- Pt (Fm-3m), dilute Ru solute: ML-r²SCAN solution energy relative to the elemental solute -0.08 eV
- Sm (P63/mmc, #194), dilute S impurity: ML-r²SCAN solution energy relative to the elemental solute -2.66 eV
- Zr (P63/mmc, #194), dilute Te impurity: ML-r²SCAN solution energy relative to the elemental solute -1.09 eV
- Pa (Im-3m, #229), dilute Sn impurity: ML-r²SCAN solution energy relative to the elemental solute -0.87 eV